Machine-learning estimates, not calculations

* diamond-cubic Ge, (Cuᵢ + Cd_Ge) complex: ML-DFT-HSE06 binding energy (isolated defects minus complex) for Cd_Ge²⁻ + Cuᵢ⁺ -> (Cd_Ge-Cuᵢ)⁻ 0.73 eV
* zinc-blende GaAs (F4̄3m, No. 216), (Zn_Ga + Al_Ga) complex: ML-estimated DFT-HSE06 binding energy (isolated defects minus complex) for E_F = E_v + E_g/2 0 eV
* zinc-blende Si₀.₅Ge₀.₅ (F4̄3m, No. 216), (Feᵢ + Fᵢ) complex, ordered alloy: ML-estimated DFT-HSE06 binding energy (isolated defects minus complex) for Fᵢ⁺ + Feᵢ⁺ -> (Fᵢ-Feᵢ)²⁺ -0.01 eV
* monoclinic HfO2 (P21/c), I on O's site next to Mg on Hf's site: ML-DFT-HSE06 binding energy (isolated defects minus complex) for I_O⁻ + Mg_Hf²⁻ -> (I_O-Mg_Hf)³⁻ 0.8 eV
* ceria (CeO₂) (Fm3̄m, No. 225), vanadium in an interstitial position neighboring Ce-site Mg: surrogate DFT-HSE06 binding energy (isolated defects minus complex) for Mg_Ce²⁻ + vanadiumᵢ⁺ -> (Mg_Ce-vanadiumᵢ)⁻ 1.33 eV
* cubic Sc₂O₃, (Hf_Sc + Ga_Sc) complex: ML-predicted DFT-HSE06 binding energy (isolated defects minus complex) for Ga_Sc²⁻ + Hf_Sc⁰ -> (Ga_Sc-Hf_Sc)²⁻ 0.37 eV
* 2H-WS₂ (P6₃/mmc, No. 194), (Nᵢ + Se_S) complex: surrogate DFT-HSE06 binding energy (isolated defects minus complex) for neutral defects -0.05 eV
* m-ZrO₂, (Ta_Zr + Ba_Zr) complex: ML-predicted DFT-HSE06 binding energy (isolated defects minus complex) for Ba_Zr²⁻ + Ta_Zr⁰ -> (Ba_Zr-Ta_Zr)²⁻ 0.17 eV